Rough figures, taken from calculations and perturbed at random.

The approximate HSE06 functional places the (+/0) level's depth below the conduction band minimum for the Si_Hf–Si_Hf pair in tetragonal HfSiO4 (I41/amd) at about 6.06 eV.
Applied to the Al_Si–B_Si pair in beta-Si3N4 (P63/m), approximate HSE06 gives the Eb for n-type limit, EF = Ec (positive means attraction) as -0.70 eV.
In approximate HSE06, the (0/−) level relative to the valence band maximum associated with the Ga_Al–Mg_Al pair in wurtzite AlN is 1.28 eV.
Note that the approximate r2SCAN+rVV10 with HSE06 band edges Ec(film) - Ec(substrate) for P63mc CdS(0001)A on Fm-3m PbS(111) is about -0.2 eV.
For a system consisting of diffusion of interstitial antimony in cubic Al5Y3O12 (Ia-3d, garnet, q = -1) (remark: In r2SCAN a form with the displaced host atom further from the guest, or the host further rearranged, lies up to 0.4 eV below the lowest compact form; The lowest form's or the saddle's largest moves, in the smaller cell and then in HSE06, add up to over 0.8 Å, so HSE06's value is less sure), the approximate r2SCAN migration energy (Em) for three-dimensional transport is 1.29 eV.
